Output of a DFT surrogate for possibly hypothetical materials

Compound  Symmetry  Theory  Remark  Result
CdTe(110) with a CrB overlayer  -  ML-r2SCAN with HSE06 band edges  this method failed a lab check  p-type SBH 1.27 eV
Hf3MnSb5  P63/mcm  ML-r²SCAN  -  volume per atom 22.8 A^3/atom